Output of a DFT surrogate for real and hypothetical materials (not first-principles results).

compound, symmetry, functional, Young modulus [GPa]
rhombohedral NaHf4Al5C8Sb2, "R-3m, no. 166", ML-r2SCAN meta-GGA, 173